# Values estimated by a neural network for materials that may not exist

We ran ML-r2SCAN with hybrid band edges on amorphous Ca0.7Hf0.3O1.3 on 4H-SiC (remark: a learned potential made the glass; this method failed a lab check) and found that its CBM of Ca0.7Hf0.3O1.3 relative to 4H-SiC is -0.18 eV.